Calculated results with some random noise added

approximate HSE06 predicts that Sn at a site normally held by Si with a vacancy on the O sublattice as its nearest neighbour in α-quartz SiO2 (remark: the host may rearrange around Sn_Si–v_O(-2)) has a -1/-2 charge-state transition energy above the VBM of 7.01 eV.
approximate HSE06 gives the first-neighbour pair formed by Zn occupying one In site and N occupying one O site in bixbyite In2O3 a transition level for +1/-1 relative to the VBM of 1.98 eV.
approximate HSE06 predicts that Sc on Hf's site next to a vacancy of O in monoclinic HfO2 has a transition level above valence band (-1/-2) of 6.27 eV.
approximate HSE06 gives the nearest-neighbour pair of substitutional C on the Ga site and substitutional C on the N site in wurtzite GaN (remark: the host may rearrange around C_Ga–C_N(+3)) a +3/+1 thermodynamic level (from VBM) of 0.79 eV.
approximate HSE06 predicts that a complex of the V_Ga defect and a single N atom replacing As at nearest-neighbour separation in zinc-blende GaAs [F-43m] has a transition level for -2/-3 relative to the VBM of 0.46 eV.
approximate HSE06 predicts that a complex of carbon replacing a silicon atom and a missing silicon atom in β-Si3N4 (remark: the host may rearrange around C_Si–v_Si(-1); C_Si–v_Si can rearrange into a lower defect) has a transition level for 0/-1 relative to the VBM of 1.83 eV.
approximate HSE06 predicts that the nearest-neighbour pair of a single Si atom replacing B and a single Si atom replacing B in zinc-blende BAs has a +1/0 charge-state transition energy above the VBM of 1.65 eV.
approximate HSE06 gives Sn vacancy in rutile SnO2 (remark: v_Sn(-4) may not be converged; v_Sn can rearrange into a lower defect) a (-3/-4) level measured from the valence band maximum of 2.23 eV.